ML estimates for possibly hypothetical materials (not simulated directly).

crystal & functional & remark & valence-band offset (Si$_{0.375}$Ge$_{0.625}$ minus InSb$_{0.25}$P$_{0.75}$) [eV] \\
\hline
interface of Ge$_{0.625}$Si$_{0.375}$ with InP$_{0.75}$Sb$_{0.25}$, (001) orientation, at the in-plane lattice constant of Si & ML-HSE06 + spin-orbit coupling & this method failed a lab check & -0.17 \\